Please note that all values here are machine-learned estimates of the indicated method's results, not actual calculations or measurements. Some random noise has been added.

The entry for a pair of adjacent defects in SiGe (F-43m) comprising one Zr atom in an interstitial position and the Al_i defect records the ML-HSE06 pair dissociation energy (energy needed to split the neutral pair into isolated neutral defects) as 1.3 eV.
The ML-HSE06 functional places the total binding energy (energy released on assembling the neutral cluster from isolated neutral defects) for a cluster of two Ge and one Se substituted next to a vacancy in Si (Fd-3m) at 3.8 eV.
ML-HSE06 attachment energy (one extra neutral interstitial joining a neutral cluster, positive if bound) for Mo at an interstitial site held at a vacant site bordered by three Sn in substitutional positions in germanium: about 1.8 eV.
According to ML-HSE06, the complex binding energy (sum of the two neutral formation energies minus that of the neutral pair) for one Mn atom in place of a host Ge atom next to vanadium at a site normally held by Ge in SiGe, ordered as zinc blende (the real alloy is random) equals 1.3 eV.
The ML-HSE06 number for the stepwise interstitial binding energy of the Ti_i defect attached to the vacancy-centred BV cluster in germanium (remark: all defects neutral) is 4.00 eV.
As for Se substituting for Si and a single Ta interstitial side by side in SiGe (F-43m), the neutral-pair binding energy (positive when the pair is more stable than its separate neutral parts) with ML-HSE06 comes out at 0.95 eV.
With the ML-HSE06 functional, the neutral binding energy (referenced to the two isolated neutral defects, positive if pairing is favoured) for the In_Ge substitutional defect paired with interstitial Hf at nearest-neighbour distance in germanium works out to 1.51 eV.
With ML-HSE06, the defect binding energy (pair and separate parts all uncharged, positive means bound) for Ca substituting for Si and a single Sb atom replacing Ge on neighbouring sites in SiGe (F-43m) is 2.1 eV.
The ML-HSE06 value of the neutral-state binding energy for the nearest-neighbour configuration of C on the Ge sublattice and the Ru_Si substitutional defect in SiGe is about 0.4 eV.
This section concerns a complex of a single Cu interstitial and W at an interstitial site at nearest-neighbour separation in silicon, whose defect binding energy (pair and separate parts all uncharged, positive means bound) in ML-HSE06 is about 0.2 eV.
Within ML-HSE06, the binding energy (energy released when two neutral defects form a neutral pair) for a pair of adjacent defects in germanium comprising Ag at an interstitial site and one Co atom in an interstitial position comes to about 0.7 eV.
Method: ML-HSE06; property: pairwise binding energy; structure: a pair of adjacent defects in silicon comprising a single Ru atom replacing Si and one Zr atom in an interstitial position (remark: all defects neutral); value: about 1.84 eV.
The ML-HSE06 value of the total binding energy (energy released on assembling the neutral cluster from isolated neutral defects) for a cluster of two S and two Sb substituted next to a vacancy in silicon is 9.03 eV.
The ML-HSE06 number for the defect-defect binding energy of interstitial Hf immediately neighbouring F occupying one Si site in SiGe, ordered as zinc blende (the real alloy is random) (remark: all defects neutral) is 2.8 eV.
The ML-HSE06 trapping energy (energy released when the neutral cluster binds one more neutral interstitial) for a single Pd interstitial trapped by a complex of one vacancy and one Sb on adjoining lattice sites in Ge (Fd-3m) is 2.8 eV.
